Rough figures, taken from calculations and perturbed at random.

Property: (2−/−) level's depth below the conduction band minimum; system: a V(Al)-H(i) pair in zinc-blende AlAs (remark: v_Al–H_i can rearrange into a lower defect); approximate DFT-HSE06 value: 0.47 eV.
For the E_b (p-type limit, E_F = E_v, energy cost of separating the pair) for a N(C)-O(C) pair in 4H-SiC, the approximate DFT-HSE06 value is -0.6 eV.
With the approximate DFT-r2SCAN functional, the lowest energy found relative to the nearest-neighbour configuration for defects 4.87 Å apart in charge state +4 for a V(O)-V(O) pair in cubic Y2O3 (Ia-3) works out to -0.1 eV.
Approximate DFT-HSE06 predicts the shift of the VBO and CBO (Al0.25Ga0.75N − GaN) for As in place of N at the interface of Al0.25Ga0.75N on GaN(0001) (2.85×10¹⁴ per cm²) to be about -0.21 eV.
Approximate HSE06 + SOC puts the barrier height for electrons going from the first layer to the second layer for CdS/Hg0.1875Zn0.625Cd0.1875S on GaAs(001) at 0.24 eV.
For a P(S)-V(S) pair in molybdenite (MoS2) (P6_3/mmc), the lowest energy found relative to the nearest-neighbour configuration for defects 4.77 Å apart in charge state -1 at the approximate DFT-r2SCAN level of theory is 0.1 eV.
The approximate dielectric-dependent hybrid + SOC barrier height for holes going from the first layer to the second layer for the junction between β-Ga2O3 and β-Ga0.75Al1.25O3, pseudomorphic on β-Al1.25Ga0.75O3(010) (remark: this method failed a lab check: barrier for holes) is about 0.13 eV.
Here the barrier height for electrons going from the first layer to the second layer for the junction between Ga0.5Al0.5As and Al0.0625Ga0.9375As0.9375P0.0625, pseudomorphic on GaAs(001) is given by approximate HSE06 + SOC as about -0.6 eV.
Question: For Sn on Ge's site next to interstitial O in diamond-cubic Ge (Fd-3m), what is the E_b (neutral defects, energy cost of separating the pair) in approximate DFT-HSE06? Answer: 0.1 eV.
For the Si0.75Ge0.25/Si(110) heterojunction with F incorporated interstitially at the interface (1.19×10¹⁴ per cm²) (remark: the alloy is an ordered stand-in), approximate DFT-r2SCAN gives the solute segregation energy ΔE_seg referenced to a bulk-like site in Si as about 0.0 eV.
[approximate DFT-HSE06] The E_b (neutral defects, energy cost of separating the pair) for a Sc(Zr)-Si(Zr) pair in baddeleyite (ZrO2) is 0.36 eV.
Question: For Mn incorporated on Ga or In sites at the In0.25Ga0.75N/GaN(0001) heterojunction interface (2.85×10¹⁴ per cm²) (remark: a nearly equal site gives another shift), what is the site energy when replacing gallium in the second atomic layer of In0.25Ga0.75N, with the main interface site taken as zero in approximate DFT-r2SCAN? Answer: about 0.00 eV.
Result for the junction between GaSb0.9375P0.0625 and InAs, pseudomorphic on GaSb(001), approximate HSE06 + SOC level, barrier height for holes going from the first layer to the second layer: 0.57 eV.
Going by approximate DFT-HSE06, the metastable (3+/4+) level's depth below the conduction band minimum for a F(O)-S(O) pair in monoclinic Ga2O3 should be about 3.8 eV.
For a system consisting of the 2D heterostructure InSe/PbI2 (remark: this method failed a lab check: barrier for holes), the approximate r2SCAN+rVV10 with HSE06 band edges barrier height for holes going from the bottom layer to the top layer is -0.47 eV.
